Within ML-r²SCAN, glassy Ge0.46Si0.27Se0.17Te0.1 (remark: a learned potential made the glass) is found to have a low-frequency dielectric constant of 18.
Within ML-r²SCAN, glassy hafnium aluminum yttrium oxynitride (Hf0.59Al0.25Y0.16O1.197N0.399) (remark: a learned potential made the glass) is found to have a low-frequency dielectric constant of 19.
Within ML-r²SCAN, glassy bismuth boron zirconium oxynitride (Bi0.59B0.3Zr0.11O0.745N0.54) (remark: a learned potential made the glass) is found to have a low-frequency dielectric constant of 23.
glassy Sn0.76Ge0.13Zn0.11Ox was studied in ML-r²SCAN (remark: a learned potential made the glass), where its low-frequency dielectric constant equals 14.
amorphous Sb28Ga21Se51 was studied in ML-r²SCAN (remark: a learned potential made the glass), where its low-frequency dielectric constant equals 22.
amorphous Na oxynitride with 20% N was studied in ML-r²SCAN (remark: a learned potential made the glass), where its low-frequency dielectric constant equals 10.
Within ML-r²SCAN, amorphous Si88Ni12 oxynitride with 50% N (remark: a learned potential made the glass) is found to have a low-frequency dielectric constant of 6.8.
glassy Se0.7Ge0.17Sb0.13 was studied in ML-r²SCAN (remark: a learned potential made the glass), where its low-frequency dielectric constant equals 12.
Within ML-r²SCAN, glassy Zn0.34Ga0.28P0.24Sn0.14Ox (remark: a learned potential made the glass) is found to have a low-frequency dielectric constant of 10.
amorphous Nb73Ta21W6 oxide was studied in ML-r²SCAN (remark: a learned potential made the glass), where its low-frequency dielectric constant equals 22.
Within ML-r²SCAN, glassy silicon zirconium oxynitride (Si0.94Zr0.06O1.714N0.19) (remark: a learned potential made the glass) is found to have a low-frequency dielectric constant of 4.6.
Within ML-r²SCAN, glassy SiNH (atomic ratio Si:N:H = 41:13:46, 1.806 g/cc) (remark: a learned potential made the glass) is found to have a low-frequency dielectric constant of 7.0.
Within ML-r²SCAN, amorphous Si49Zr27Ba24 oxynitride with 14% N (remark: a learned potential made the glass) is found to have a low-frequency dielectric constant of 12.
glassy silicon boron oxynitride (Si0.59B0.41O1.072N0.482) was studied in ML-r²SCAN (remark: a learned potential made the glass), where its low-frequency dielectric constant equals 4.5.
Within ML-r²SCAN, glassy Zn0.74In0.16Si0.1Ox (remark: a learned potential made the glass) is found to have a low-frequency dielectric constant of 12.
Within ML-r²SCAN, amorphous Ti84Na16 oxynitride with 48% N (remark: a learned potential made the glass) is found to have a low-frequency dielectric constant of 31.